At the ML-r2SCAN meta-GGA level, BaSbF7 (#11) (at 300 K) shows a lattice thermal conductivity along the c axis of 0.74 W/mK.
According to ML-r2SCAN+rVV10, MoWSeS3 (#156) (at 300 K) has a lattice thermal conductivity along the c axis of 1.55 W/mK.
At the ML-r2SCAN meta-GGA level, LiBa2BeB3O8 (#14) (at 300 K) shows a lattice thermal conductivity along the c axis of 1.31 W/mK.
At the ML-r2SCAN+U level, the bismuth chromium oxide BiCrO4 (#15) (at 300 K) shows a lattice thermal conductivity along the c axis of 2.79 W/mK.
At the ML-r2SCAN+U level, the hafnium molybdenum oxide Hf2MoO6 (#2) (at 300 K) shows a lattice thermal conductivity along the c axis of 19.4 W/mK.
At the ML-r2SCAN+rVV10 level, Mg4LiSbTe3 (#160) (at 300 K) shows a lattice thermal conductivity along the c axis of 3.9 W/mK.
At the ML-r2SCAN+U level, the neodymium manganese oxide NdMnO4 (#15) (at 300 K) shows a lattice thermal conductivity along the c axis of 5.2 W/mK.
At the ML-r2SCAN+U level, Ba4Sr2Mo9O24 (P63mc) (at 300 K) shows a lattice thermal conductivity along the c axis of 1.97 W/mK.
According to ML-r2SCAN+rVV10, PaOF3 (#5) (at 300 K) has a lattice thermal conductivity along the c axis of 2.72 W/mK.
According to ML-r2SCAN+U, Mn2Ti3Ba4Rb4F24 (#99) (at 300 K) has a lattice thermal conductivity along the c axis of 0.76 W/mK.
According to ML-r2SCAN+U, Sr6MnBi(BO3)6 (P-1) (at 300 K) has a lattice thermal conductivity along the c axis of 1.83 W/mK.
At the ML-r2SCAN meta-GGA level, the potassium titanium oxide K4TiO4 (#2) (at 300 K) shows a lattice thermal conductivity along the c axis of 1.16 W/mK.
At the ML-r2SCAN meta-GGA level, SrV2O6 (Pnma) (at 300 K) shows a lattice thermal conductivity along the c axis of 2.65 W/mK.
At the ML-r2SCAN+rVV10 level, C11H14N2O4 (#4) (at 300 K) shows a lattice thermal conductivity along the c axis of 1.46 W/mK.
According to ML-r2SCAN meta-GGA, AgRuP2O8 (#12) (at 300 K) has a lattice thermal conductivity along the c axis of 1.58 W/mK.
At the ML-r2SCAN+U level, SmFeO3 (Pnma) (at 300 K) shows a lattice thermal conductivity along the c axis of 6.3 W/mK.
At the ML-r2SCAN meta-GGA level, the barium tantalum bromide BaTaBr7 (#11) (at 300 K) shows a lattice thermal conductivity along the c axis of 0.349 W/mK.
According to ML-r2SCAN+U, C2H6FeO6 (#14) (at 300 K) has a lattice thermal conductivity along the c axis of 1.66 W/mK.
At the ML-r2SCAN meta-GGA level, Pa2V4O15 (P-1) (at 300 K) shows a lattice thermal conductivity along the c axis of 1.39 W/mK.
At the ML-r2SCAN meta-GGA level, Zn8TlAl7As9SeS9 (#5) (at 300 K) shows a lattice thermal conductivity along the c axis of 4.3 W/mK.
At the ML-r2SCAN+U level, the magnesium iron oxide MgFeO2 (#166) (at 300 K) shows a lattice thermal conductivity along the c axis of 13.3 W/mK.
According to ML-r2SCAN meta-GGA, orthorhombic CrLaO3 (at 300 K) has a lattice thermal conductivity along the c axis of 6.9 W/mK.
At the ML-r2SCAN+rVV10 level, AlOF (#59) (at 300 K) shows a lattice thermal conductivity along the c axis of 6.2 W/mK.
According to ML-r2SCAN+rVV10, SbInS2 (#160) (at 300 K) has a lattice thermal conductivity along the c axis of 0.65 W/mK.
At the ML-r2SCAN+rVV10 level, H30C25S2O6 (#2) (at 300 K) shows a lattice thermal conductivity along the c axis of 1.21 W/mK.
At the ML-r2SCAN meta-GGA level, the lanthanum nickel indium selenide La3NiInSe7 (#2) (at 300 K) shows a lattice thermal conductivity along the c axis of 0.90 W/mK.
According to ML-r2SCAN meta-GGA, the magnesium niobium chloride MgNbCl7 (#102) (at 300 K) has a lattice thermal conductivity along the c axis of 0.47 W/mK.
At the ML-r2SCAN+U level, Ba6ScCrIn6O18 (#148) (at 300 K) shows a lattice thermal conductivity along the c axis of 3.11 W/mK.
According to ML-r2SCAN+rVV10, Sr3Nb2Ga8As2PtO16 (Cc) (at 300 K) has a lattice thermal conductivity along the c axis of 1.98 W/mK.
At the ML-r2SCAN meta-GGA level, V2Be19MgSi3S27 (#15) (at 300 K) shows a lattice thermal conductivity along the c axis of 12.1 W/mK.
According to ML-r2SCAN meta-GGA, KNaH2N6O4 (P21/c) (at 300 K) has a lattice thermal conductivity along the c axis of 1.02 W/mK.
According to ML-r2SCAN+U, the radium manganese oxide Ra4Mn3O10 (#64) (at 300 K) has a lattice thermal conductivity along the c axis of 2.80 W/mK.